Estimated by a model fitted to DFT

| Crystal | Case | Functional | Long-range migration barrier [eV] |
|---|---|---|---|
| La2O3 | Br(i) in charge state +1, hexagonal | ML-r2SCAN | 1.12 |